About these data: all values are estimated by a machine-learned model of the named method and are neither calculated nor measured. Some random noise has been added.

The surrogate r²SCAN number for the segregation energy (energy change on moving the dopant from inside the semiconductor to its most stable interface site) of interstitial fluorine at the boundary between Si(001) and a film of Ti₃Cu₄ (relaxed from COD 1525233) (remark: an idealized interface) is about -1.6 eV.
Within surrogate r²SCAN, the dopant segregation energy (positive if the dopant prefers the semiconductor interior to every interface site) for a single ruthenium interstitial at the interface of PtGe₂ on Si(001) (remark: an idealized interface) comes to -1.88 eV.
Evaluating the segregation energy (best interface site versus semiconductor bulk, negative values favour pile-up) for one zinc atom in place of a host Si atom at the interface of Hf₂Ni (relaxed from COD 1524523) on Si(001) (remark: an idealized interface) with surrogate r²SCAN gives about -2.41 eV.
Within the surrogate r²SCAN approximation, the segregation energy for magnesium occupying one Ge site at an interface site in the Ti₅Si₃/Ge(001) stack (remark: an idealized interface) takes the value -1.6 eV.
When the platinum interstitial sitting between the LaRh₃ film and the Ge(001) surface (remark: an idealized interface) is treated with surrogate r²SCAN, the segregation energy is -2.9 eV.
The surrogate r²SCAN number for the work of separation (relaxed separated slabs minus the joined interface, per unit area, with the impurity on its preferred side) of the interface between Cd(0001) and HfC(001) (rock salt type) containing aluminum at 0.87 monolayer coverage (remark: not checked against measurements) is 1.1 J m-2.
For reference, the surrogate HSE06 total binding energy for the MgSbV cluster in germanium (Ge) (remark: all defects neutral) is about 3.9 eV.
We report the surrogate r²SCAN interfacial segregation energy for an interface between Er₅Si₃ and Si(001) containing ruthenium at an interstitial site (remark: an idealized interface) as -2.8 eV.
Method: surrogate r²SCAN; property: work of separation (relaxed, with the impurity staying on whichever surface gives the lower energy); structure: an interface holding 0.87 ML of manganese between Zn(0001) and LiGaO₂(100) (β-NaFeO2 type) (remark: not checked against measurements); value: about 2.3 J m-2.
Entry for a vacant beryllium site neighboring ruthenium at an interstitial site in wurtzite BeO: surrogate HSE06 association energy for neutral defects (> 0 is attractive) = about 10.86 eV.
